Surrogate-model predictions

compound & theory & work of separation [J/m²] \\
\hline
hexagonal ZrTe(10$\bar{1}$0) on tetragonal NbIr(110) & surrogate r2SCAN+rVV10 & 2.2 \\